1. In0.1875Ga0.8125Sb/In0.25Ga0.75As on In0.75Al0.25As(001): ML-HSE06 with spin–orbit coupling (remark: this method failed a lab check) valence band offset Ev(In0.1875Ga0.8125Sb) − Ev(In0.25Ga0.75As) 0.63 eV
2. YTiNiBiO6 [C2]: ML-r²SCAN+U shear elastic modulus 62 GPa
3. ZnGa2Te4(100) deposited on tetragonal BaTiO3(100): ML-r²SCAN+rVV10 (remark: this method failed a lab check) work of separation 0.26 J/m²
4. Ni(111) on KBr(001) (rock salt structure): ML-r²SCAN+rVV10 (remark: this method failed a lab check) work of separation 0.50 J/m²